# Machine-learning estimates for real and hypothetical materials

* Mo2P4O15 [P21]: ML-r2SCAN+U formation energy per atom -2.29 eV per atom
* Ni4As2O9 [Pbcn], neutral vacancy on the O sublattice (V_{O}), O-rich: ML-r2SCAN+U+rVV10 E_f 2.86 eV
* amorphous Sn37S49Te14: ML-r2SCAN+rVV10 (remark: a learned potential made the glass) E-modulus 26.1 GPa
* Y4Mn3O3(BO3)3(CO3) [P63]: ML-r2SCAN+U estimated band gap 2.66 eV
* Mg(VO)2(PO4)2 [Fdd2], vacancy-mediated Mg self-diffusion, ion charge: 2, path: the easiest: ML-r2SCAN+U on a learned potential's paths migration barrier 3.03 eV
* CuZn10GaS12 [Cm], (100) surface: ML-r2SCAN+rVV10 E_surf 0.72 J/m^2
* Zr3VTe8 [C2/m]: ML-r2SCAN+rVV10 bulk modulus B0 26.6 GPa
* Sb2As2Te3 [Fm-3m]: ML-DFT (r2SCAN) estimated band gap 0.00 eV
* Y0.7Sc0.3O1.09N0.27/WS2 monolayer heterojunction: ML-r2SCAN with hybrid band edges (remark: a learned potential made the glass; this method failed a lab check) conduction band offset (Y0.7Sc0.3O1.09N0.27 relative to WS2) 2.70 eV
* Mg(ZnF4)3 [P63/m]: ML-r2SCAN+rVV10 formation energy per atom -2.14 eV per atom
* LaO(NO3) [R32]: ML-DFT (r2SCAN) optical dielectric constant 3.35
* Mg2Mn2NbVO10 [Cm], V and Mn on each other's sites, charge: 0: ML-r2SCAN+U antisite pair formation energy (nearby sites) 0.43 eV
* In0.5Al0.375Ga0.125As/In0.25Al0.5625Ga0.1875P on In0.9375Ga0.0625P(001): ML-HSE06+SOC (remark: this method failed a lab check) VBO (In0.5Al0.375Ga0.125As relative to In0.25Al0.5625Ga0.1875P) 0.30 eV
* Zr10MnBi5 [I422]: ML-DFT (r2SCAN) plasma frequency ωp 2.03 eV
* a-Ge13Se25Si46Te16: ML-r2SCAN with HSE06's shift (remark: a learned potential made the glass; this method failed a lab check) estimated optical band gap (Tauc) 1.16 eV
* TiFe12Sn5PdRh5 [Immm]: ML-DFT (r2SCAN) plasma frequency ωp 3.48 eV
* Sr12P6Te [P6/mmm]: ML-r2SCAN+rVV10 estimated band gap 0.00 eV
* Ba2Mg14Pt8Cu21 [C2/m]: ML-DFT (PBEsol) estimated band gap 0.00 eV
* junction between Ga0.25In0.75As and Al0.875In0.125Sb (substrate: In0.1875Al0.8125As0.5Sb0.5(001)): ML-HSE06+SOC (remark: this method failed a lab check) CBO (In0.125Al0.875Sb relative to In0.75Ga0.25As) 1.16 eV
* BaCu [R-3m]: ML-DFT (r2SCAN) bulk modulus B0 17.2 GPa
* cubic V(110) on top of orthorhombic PbBr2(100), lattice match 3: ML-r2SCAN+rVV10 (remark: this method failed a lab check) work of separation (WoS) 1.76 J/m^2
* a-HfO2-Al2O3-SiO2 (27.3 mol% SiO2 and 13.6 mol% Al2O3, balance HfO2): ML-r2SCAN+rVV10 (remark: a learned potential made the glass) mass density (ρ) 6.41 g/cm³
* a-Al0.64Y0.36O1.5: ML-r2SCAN+rVV10 (remark: a learned potential made the glass) E-modulus 127 GPa
* Al5Cd5Te2P5Se3 [P-1], Ge incorporated on the P sublattice (Ge_{P}): an ML model of the study of a defect (r2SCAN, against HSE06's band edges, with one trapped carrier's self-interaction removed) (remark: further charges may be stable) ΔHf of the defect at EF = E_VBM + Eg/2 in its most favorable growth limit 0.62 eV
* a-TeO2-GeO2-WO3 (28 mol% GeO2 and 21 mol% WO3, balance TeO2): ML-r2SCAN+rVV10 (remark: a learned potential made the glass) E-modulus 49.8 GPa
* Ba3ScMoO6 [R-3c]: ML-hybrid DFT (HSE06) estimated band gap 2.47 eV
* Al-terminated Ti2AlC(0001) (211 MAX type)–Re(0001) interface: ML-r2SCAN+rVV10 (remark: this method failed a lab check) interfacial cleavage energy 4.24 J/m^2
* TiVSiNi2Ge [Pmmn]: ML-DFT (r2SCAN) formation energy per atom -0.61 eV per atom
* PtZr6N4 [Cmcm]: ML-DFT (r2SCAN) intrinsic resistivity at 300 K 56 μΩ·cm
* NiAl6TiO12 [R3]: ML-DFT (r2SCAN) (remark: without LO-TO splitting) highest-frequency Γ mode without LO–TO splitting 787 cm-1
* Tl2AlGaS4 [C2/c]: ML-DFT (r2SCAN) formation energy per atom -0.88 eV per atom
* Ra2PuN3 [Cmcm]: ML-DFT (r2SCAN) (remark: without LO-TO splitting) highest-frequency Γ mode without LO–TO splitting 644 cm-1